Machine-learning estimates, not calculations

formula	space group	system	functional	result
ZnSe	F-43m	interstitial Pd atom with charge +2, zinc-blende	estimated HSE06	migration barrier 0.67 eV
diamond	-	0 state of Si_C–V_C pair	surrogate HSE06	energy barrier for diffusion (excluding formation) 8.2 eV
NiSi	Pnma	Sc on Si moving with a neighbouring V_Si, orthorhombic	ML-r2SCAN	migration barrier 1.89 eV
TiO2	I41/amd	interstitial W diffusion, anatase, charge +2	ML-r2SCAN	migration barrier 1.82 eV
bixbyite Sc2O3	-	Pd(i) with charge +4	ML-estimated r2SCAN	kinetic barrier to long-range diffusion 2.18 eV
zinc-blende GaAs	-	mobile interstitial Si carrying total charge +1	estimated r2SCAN	energy barrier for diffusion (excluding formation) 0.85 eV
BN	-	+1 state of Pt(i), hexagonal	estimated r2SCAN	kinetic barrier to long-range diffusion 0.39 eV
SiC	P63mc	Li migration by the vacancy mechanism, 4H, on C's site, paired with a vacancy of C, charge -3	surrogate r2SCAN	migration barrier 4.1 eV
zinc-blende GaSb	-	F(i), q = -1	surrogate r2SCAN	long-range migration barrier 0.93 eV
MgO	-	interstitially diffusing Ge, q = -2, rock-salt	surrogate r2SCAN	migration barrier 1.27 eV
BAs	-	Sr interstitial in charge state +2, zinc-blende	ML-r2SCAN	migration barrier 1.95 eV
hexagonal La2O3	-	Cd on interstitial sites with charge +2	surrogate r2SCAN	migration barrier 0.68 eV
rutile SnO2	-	interstitially diffusing C, q = -2	estimated r2SCAN	diffusion barrier 1.47 eV
ZrO2	P21/c	Co on interstitial sites [+1], monoclinic	surrogate HSE06	migration energy 2.85 eV
LiTaO3	-	0 state of the Cu interstitial, rhombohedral	estimated r2SCAN	migration barrier 0.84 eV
LaAlO3	R-3c	interstitial Mo diffusion, rhombohedral, charge +4	estimated r2SCAN	energy barrier for diffusion (excluding formation) 2.54 eV
In2O3	-	+4 state of the interstitial Ge atom, bixbyite	ML-predicted r2SCAN	rate-limiting migration barrier 1.5 eV
Al2O3	R-3c	interstitial S in charge state 0, corundum	ML-r2SCAN	kinetic barrier to long-range diffusion 1.5 eV
Si	Fd-3m	migration of interstitial beryllium, diamond-cubic, charge 0	ML-r2SCAN	migration barrier 0.6 eV
SiO2	P3221	interstitial tellurium diffusion, α-quartz, charge 0	surrogate r2SCAN	long-range migration barrier 0.61 eV
wurtzite AlN	-	Te on N moving with a neighbouring V_N [-2]	ML-r2SCAN	hopping barrier for long-range diffusion 5.13 eV
InGaZnO4	P2/m	interstitial As atoms, q = +1, ordered crystalline	ML-r2SCAN	long-range migration barrier 0.91 eV
hcp Ti	-	vacancy-assisted P on Ti sites (with V_Ti)	estimated r2SCAN	migration energy 1.2 eV
GeO2	-	interstitial Mo atom, q = +4, rutile	estimated HSE06	hopping barrier for long-range diffusion 2.15 eV